Task: estimate the ML-r²SCAN result for the (112̄0) surface of ordered Sr₀.₇₅Ca₀.₂₅Al₂ (R3m).
Answer: r²SCAN adsorption energy of C 2.55 eV

Q: What does ML-r²SCAN give for the (112̄0) surface of LuAgGe (P6̄2m)?
A: The H₂O adsorption energy (r2SCAN) is -1.24 eV.

Q: What does ML-RPBE give for the (100) surface of NiAlGe (P2₁/m)?
A: The energy of adsorption of CO (GGA-RPBE) is -0.70 eV.

Q: What does an ML model of the study of adsorption in HSE06 (starting from r²SCAN's structures) give for the (110) surface of Gd₃VBi₄ (Fm3̄m)?
A: The S adsorption energy (HSE06) is -1.90 eV.

Task: estimate the ML model of the study of adsorption in HSE06+D4 (starting from r²SCAN's structures) result for the (010) surface of Tb₃TlSe₂ (Immm).
Answer: H adsorption energy (HSE06+D4) -0.30 eV

Q: What does an ML model of the study of adsorption in HSE06 (starting from r²SCAN's structures) give for the (101) surface of FeAu (P4/mmm)?
A: The energy of adsorption of H₂O from the Heyd–Scuseria–Ernzerhof (HSE06) functional is -0.39 eV.

Task: estimate the ML model of the study of adsorption in HSE06 (starting from r²SCAN+rVV10's structures) result for the (101̄1) surface of V₃Cr₃Si₂ (R32).
Answer: energy of adsorption of CO from the Heyd–Scuseria–Ernzerhof (HSE06) functional -2.70 eV

Q: What does ML-r²SCAN give for the (112̄0) surface of Mn₄Ru₂OsGa₅ (P3m1)?
A: The r²SCAN adsorption energy of O is -0.66 eV.

Q: What does ML-r²SCAN give for the (001) surface of Zn₂Pt₅SbB₂ (P4/mbm)?
A: The r²SCAN adsorption energy of H is -0.16 eV.

Q: What does an ML model of the study of adsorption in HSE06 (starting from r²SCAN+rVV10's structures) give for the (0001) surface of V2PtS6 (P-3m1)?
A: The H adsorption energy (HSE06) is -0.05 eV.

Task: estimate the ML model of the study of adsorption in HSE06 (starting from r²SCAN's structures) result for the (101̄) surface of C₁₀H₁₀S₈ (P1̄).
Answer: energy of adsorption of CO from the Heyd–Scuseria–Ernzerhof (HSE06) functional -0.11 eV

Q: What does ML-RPBE give for the (010) surface of Ga₂(CH₄N₂S)₂(NO)₄(S₂O₃) (P1̄)?
A: The H adsorption energy (RPBE) is 1.11 eV.